| Crystal | Method | Remark | W_sep [J/m2] |
|---|---|---|---|
| Ge3N4(10-10) (P31c)/CaSb2O6(10-11) (P-31m) | ML-r²SCAN+rVV10 | this method failed a lab check | 1.75 |
| Sr(10-10) (P63/mmc)/AgGaO2(01-12) (R-3m) | ML-r²SCAN+rVV10 | this method failed a lab check | 2.01 |
| TiAl(110) (P4/mmm)/MoSe2(0001) (P63/mmc) | ML-r²SCAN+rVV10 | this method failed a lab check | 0.94 |
| MoC(10-10) (P-6m2)/AlAs(111)A (F-43m) | ML-r²SCAN+rVV10 | this method failed a lab check | 2.15 |
| Tc(0001) (P63/mmc)/CdTe(111)B (F-43m) | ML-r²SCAN+rVV10 | this method failed a lab check | 2.04 |
| P63/mmc Er(0001) on Pmn21 Cu2CdSiSe4(010) | ML-r²SCAN+rVV10 | this method failed a lab check | 2.27 |
| RbI(100) (Fm-3m)/CsO(011) (Immm) | ML-r²SCAN+rVV10 | this method failed a lab check | 0.12 |
| TiSe2(0001) (P-3m1)/GaAsO4(0001) (P3121), fit 2 | ML-r²SCAN+rVV10 | this method failed a lab check | 0.32 |
| HfSe2(0001) (P-3m1)/GaN(10-10) (P63mc) | ML-r²SCAN+rVV10 | this method failed a lab check | 0.41 |
| SrRuO3(100) (Pnma)/LaRu2(111) (Fd-3m) | ML-r²SCAN+rVV10 | this method failed a lab check | 3.37 |
| P63/m PrBr3(10-10) on Pm-3m BaSnO3(110) | ML-r²SCAN+rVV10 | this method failed a lab check | 0.75 |
| BaTiO3(100) (P4mm)/PbZrO3(001) (Pbam) | ML-r²SCAN+rVV10 | this method failed a lab check | 2.66 |